Machine-learning estimates, not calculations

{"compound": "4H-CSi", "system": "Bi substituting for C neighboring Ti substituting for Si", "method": "ML-HSE06", "remark": "shallow levels aren't counted", "(0/-) charge transition level above the VBM [eV]": 2.66}
{"compound": "m-HfO2", "system": "Hf-site vacancy neighboring the O self-interstitial", "method": "ML-HSE06", "remark": "shallow levels aren't counted", "(+/0) charge transition level above the VBM [eV]": 1.06}
{"compound": "β-Ga2O3", "space_group": "C2/m", "system": "Li on Ga's site next to interstitial Ga", "method": "ML-estimated HSE06", "association energy (neutral pair from neutral constituents, positive = bound) [eV]": 8.34}
{"compound": "theta-Al2O3", "space_group": "C2/m", "system": "interstitial H neighboring interstitial Li", "method": "surrogate HSE06", "remark": "shallow levels aren't counted", "(2+/0) charge transition level above the VBM [eV]": 3.65}
{"compound": "α-quartz SiO2", "space_group": "P3221", "system": "Sb on Si's site next to Y on Si's site", "method": "estimated HSE06", "association energy (Sb_Si[-] + Y_Si[-] -> (Sb_Si–Y_Si)[2-], positive = bound) [eV]": -0.37}
{"compound": "wurtzite AlN", "space_group": "P63mc", "system": "Ca on Al's site next to Sn on Al's site", "method": "surrogate HSE06", "remark": "shallow levels aren't counted", "(0/2-) charge transition level above the VBM [eV]": 4.9}
{"compound": "2H-S2W", "space_group": "P63/mmc", "system": "Mo substituting for W neighboring Se substituting for S", "method": "ML-estimated HSE06", "association energy (Mo_W[0] + Se_S[0] -> (Mo_W–Se_S)[0], positive = bound) [eV]": -0.1}